Neural-network predictions for real and hypothetical materials (not first-principles results):

With ML-r2SCAN+rVV10, we obtain for Zr at infinite dilution in rhombohedral Zn [R-3m] a heat of solution from its element of -0.3 eV.
With ML-HSE06 with spin-orbit coupling, we obtain for triclinic CuCeS3 [P-1] a predicted band gap of 1.1 eV.
With ML-r2SCAN+rVV10, we obtain for monoclinic IrTi2S6 [C2/m] a predicted band gap of 0.0 eV.
Calculations on neutral v_In in cubic GdIn2 [Fd-3m] (μ_In at the In-rich limit) with ML-r²SCAN yield a formation energy of 1.3 eV.
Calculations on cubic Y4N3F3 [I2_13] with ML-r²SCAN yield a hole mass of 4 m_e.
With ML-r²SCAN, we obtain for rhombohedral Fe3As4 [R-3m] a phonon-limited resistivity at 300 K of 47 μΩ cm.
With ML-r2SCAN+rVV10, we obtain for a (001)-oriented surface of tetragonal GeS2 [P4_2/nmc] an ionization energy of 6.0 eV.
Calculations on amorphous In93Hf4W3 oxide with ML-r2SCAN+rVV10 (remark: a learned potential made the glass) yield a density of 7.1 g/cm³.